Neural-network predictions for known or invented materials (not simulated directly):

a film of Mo (110) on BN (0001) (layered boron nitride type) was studied in ML-r2SCAN+rVV10 with HSE06 band edges, where its electron Schottky barrier equals 2.71 eV.
Within ML-r2SCAN+rVV10 with HSE06 band edges, Os(0001) on Zr-ended SrZrO3(101) (orthorhombic perovskite structure) is found to have an electron Schottky barrier of 2.34 eV.
Within ML-r2SCAN+rVV10 with HSE06 band edges, a film of In (101) on β-YF3-type YF3 (111) is found to have an electron Schottky barrier of 3.81 eV.
Within ML-r2SCAN+rVV10 with HSE06 band edges, a film of Li (110) on rhombohedral perovskite-type LaAlO3 (10−14) is found to have an electron Schottky barrier of 0.63 eV.
Co(0001) on Ca-ended CaTiO3(010) (orthorhombic perovskite structure) was studied in ML-r2SCAN+rVV10 with HSE06 band edges, where its electron Schottky barrier equals 0.88 eV.
a film of Ba (110) on B-type pentoxide-type Ta2O5 (111) was studied in ML-r2SCAN+rVV10 with HSE06 band edges, where its electron Schottky barrier equals 0.42 eV.
a film of Zn (0001) on rutile-type SnO2 (110) was studied in ML-r2SCAN+rVV10 with HSE06 band edges, where its electron Schottky barrier equals -0.43 eV.
Within ML-r2SCAN+rVV10 with HSE06 band edges, NiAl(110) on LaInO3(100) (orthorhombic perovskite structure) is found to have an electron Schottky barrier of 1.23 eV.
a film of Ag (001) on scheelite-type CaMoO4 (112) was studied in ML-r2SCAN+rVV10 with HSE06 band edges, where its electron Schottky barrier equals 0.63 eV.
W(110) on YOF(0001) (rhombohedral oxyfluoride structure) was studied in ML-r2SCAN+rVV10 with HSE06 band edges, where its electron Schottky barrier equals 2.77 eV.
Within ML-r2SCAN+rVV10 with HSE06 band edges, CoAl(110) on K-ended KMgF3(001) (cubic perovskite structure) is found to have an electron Schottky barrier of 5.24 eV.
Within ML-r2SCAN+rVV10 with HSE06 band edges, a film of Cd (0001) on scheelite-type LiYF4 (112) is found to have an electron Schottky barrier of 3.64 eV.
a film of Rh (001) on rock salt-type KCl (001) was studied in ML-r2SCAN+rVV10 with HSE06 band edges, where its electron Schottky barrier equals 2.60 eV.
Within ML-r2SCAN+rVV10 with HSE06 band edges, Pd(001) on ScN(001) (rock salt structure) is found to have an electron Schottky barrier of 0.22 eV.
Within ML-r2SCAN+rVV10 with HSE06 band edges, a film of Pb (001) on rock salt-type BaO (001) is found to have an electron Schottky barrier of 1.45 eV.
a film of Sb (0001) on Al2O3 (01−12) (corundum type) was studied in ML-r2SCAN+rVV10 with HSE06 band edges, where its electron Schottky barrier equals 4.69 eV.
Within ML-r2SCAN+rVV10 with HSE06 band edges, a film of Ni (001) on BaO-ended cubic perovskite-type BaSnO3 (001) is found to have an electron Schottky barrier of -0.28 eV.
Cd(0001) on MgO(110) (rock salt structure) was studied in ML-r2SCAN+rVV10 with HSE06 band edges, where its electron Schottky barrier equals 2.96 eV.
Within ML-r2SCAN+rVV10 with HSE06 band edges, a film of Rh (001) on C (110) (diamond type) is found to have an electron Schottky barrier of 4.10 eV.
Within ML-r2SCAN+rVV10 with HSE06 band edges, a film of Y (0001) on rock salt-type BaO (001) is found to have an electron Schottky barrier of -0.07 eV.
Within ML-r2SCAN+rVV10 with HSE06 band edges, a film of CuAu (101) on orthorhombic perovskite-type NaTaO3 (010) is found to have an electron Schottky barrier of 0.88 eV.
CuZn(110) on ZrO2(100) (polar orthorhombic hafnia structure) was studied in ML-r2SCAN+rVV10 with HSE06 band edges, where its electron Schottky barrier equals 1.30 eV.
W(110) on CaZrO3(001) (orthorhombic perovskite structure) was studied in ML-r2SCAN+rVV10 with HSE06 band edges, where its electron Schottky barrier equals 1.39 eV.
a film of Cu (001) on fluorite-type PbF2 (111) was studied in ML-r2SCAN+rVV10 with HSE06 band edges, where its electron Schottky barrier equals 2.16 eV.
Within ML-r2SCAN+rVV10 with HSE06 band edges, Bi(0001) on Hf-ended SrHfO3(010) (orthorhombic perovskite structure) is found to have an electron Schottky barrier of 3.12 eV.
Within ML-r2SCAN+rVV10 with HSE06 band edges, a film of Fe (110) on orthorhombic perovskite-type NaTaO3 (010) is found to have an electron Schottky barrier of 0.16 eV.
Ni(111) on Sr2TiO4(001) (K2NiF4 structure) was studied in ML-r2SCAN+rVV10 with HSE06 band edges, where its electron Schottky barrier equals 0.77 eV.
a film of CuPd (110) on andalusite-type Al2SiO5 (101) was studied in ML-r2SCAN+rVV10 with HSE06 band edges, where its electron Schottky barrier equals 3.18 eV.
Within ML-r2SCAN+rVV10 with HSE06 band edges, a film of W (110) on rutile-type MgF2 (100) is found to have an electron Schottky barrier of 2.86 eV.
a film of CuPd (110) on valentinite-type Sb2O3 (100) was studied in ML-r2SCAN+rVV10 with HSE06 band edges, where its electron Schottky barrier equals 1.40 eV.
a film of Sn (100) on orthorhombic perovskite-type LaGaO3 (010) was studied in ML-r2SCAN+rVV10 with HSE06 band edges, where its electron Schottky barrier equals 2.51 eV.
Pd(111) on MgTiO3(0001) (ilmenite structure) was studied in ML-r2SCAN+rVV10 with HSE06 band edges, where its electron Schottky barrier equals 2.81 eV.